ML estimates for real and hypothetical materials.

KNaTe [Pnma], tellurium-site fluorine, at the allowed chemical potentials that minimize its formation energy; ML-r2SCAN+rVV10 with HSE06 band edges (remark: further charges may be stable); energy of formation for net charge -1 with the electron chemical potential at the VBM 4.31 eV
CaRh<sub>2</sub>Ga [P6<sub>3</sub>/mmc]; ML-r²SCAN; λ<sub>dip</sub> (reflectance) 559 nm
Zn3BeSe4 [I-42m]; ML-r²SCAN; hole-polaron mass m<sub>pol</sub> 0.66 m₀
Pr2MgSn4 [Pnma]; ML-r²SCAN; Young's modulus 76 GPa
rhombohedral Y<sub>2</sub>C(0001) on top of bcc Ta(110); ML-r2SCAN+rVV10; shortest nearest-neighbor distance across the interface 3.06 Å
NiZnGe [F-43m]; ML-r²SCAN; vibrational Helmholtz energy A<sub>vib</sub> at 298 K -23 meV/atom
Gd<sub>8</sub>Lu<sub>7</sub>IrO<sub>24</sub> [P-1]; ML-r2SCANh; total magnetic moment per atom 0.001 μ_B/atom
PrSm<sub>2</sub>Cr<sub>3</sub>S<sub>9</sub> [P-1]; ML-r²SCAN; κ<sub>L</sub>,min 0.88 W/mK